Rough figures, taken from calculations and perturbed at random

crystal	space group	system	theory	remark	result
MgO	Fm-3m	V_O defect directly beside a single Mg vacancy	approximate HSE06	-	depth of the 0/-1 level below the CBM 2.56 eV
monoclinic HfO2	P21/c	O vacancy beside Sr in place of one Hf atom	approximate HSE06	-	transition level below conduction band (-1/-2) 0.98 eV
wurtzite GaN	P63mc	nearest-neighbor pair of an extra, interstitial N atom and P replacing a N atom	approximate HSE06	P_N–N_i(+5) has rearranged away from the named sites; P_N–N_i(+5) may not be converged; P_N–N_i(+3) has rearranged away from the named sites; the host may rearrange around P_N–N_i(+5)	energy of the +5/+3 transition below the conduction band bottom 2.87 eV